| compound | space group | case | method | remark | result |
|---|---|---|---|---|---|
| 1L SnO/Pd(110) interface | - | - | ML-r2SCAN+rVV10 with HSE06 band edges | this method failed a lab check | electron barrier 2.19 eV |
| cubic CaCl$_{3}$K | - | - | ML-r2SCAN+rVV10 | without LO-TO splitting | highest zone-center phonon 284 cm-1 |
| junction between MgSe$_{0.75}$Te$_{0.25}$ and Zn$_{0.625}$Mg$_{0.375}$Te, strained to Zn$_{0.0625}$Mg$_{0.9375}$Se (001) | - | - | ML-HSE06 + SOC | this method failed a lab check | hole barrier from the first layer into the second -1.05 eV |
| HfIr3 on GaN(0001) | - | - | ML-DFT (r2SCAN) | - | interface energy 1.58 J/m² |
| monolayer PtTe2 on Sn(100) | - | - | ML-r2SCAN+rVV10 | - | unrelaxed work of separation 0.53 J/m² |
| InPtF7 | P21/c | - | ML-r2SCAN0 | - | static dielectric constant 5.32 |
| amorphous Al48Sb37Y15 oxynitride with 25% N | - | - | an ML model of a learned potential | - | density 4.42 g/cm³ |
| YFe$_{2}$Sb$_{2}$ (yttrium iron antimonide) | No. 139 | - | ML-DFT (r2SCAN) | without LO-TO splitting | highest zone-center phonon 237 cm-1 |
| intermetallic V$_{6}$AgCo | No. 200 | - | ML-r2SCAN, quasi-harmonic to first order | - | mean linear thermal expansion at 300 K by r2SCAN 8.0 10⁻⁶/K |
| Ca$_{4}$Cu$_{2}$HgSSe$_{11}$Sn$_{3}$ | No. 81 | at 300 K | ML-DFT (r2SCAN) | - | isotopically pure lattice thermal conductivity 0.42 W/(m K) |
| intermetallic Ti$_{2}$IrGa$_{3}$ | No. 123 | - | ML-DFT (r2SCAN) | - | estimated band gap 0.00 eV |
| junction between In$_{0.0625}$Al$_{0.8125}$Ga$_{0.125}$As$_{0.9375}$Sb$_{0.0625}$ and Al$_{0.75}$Ga$_{0.25}$As, strained to GaAs (001) | - | - | ML-HSE06 + SOC | this method failed a lab check | electron barrier from the first layer into the second 0.07 eV |